According to ML-r²SCAN, a neutral Sn vacancy in Ba5Sn3 (P63/mcm) (Sn-rich) has a ΔEf of 1.69 eV. At the ML-r²SCAN level, La5Sc3Si2Ge10 (Pmmn) shows a direction-averaged coefficient of linear thermal expansion (CLTE) at 300 K of 12.5 10⁻⁶/K.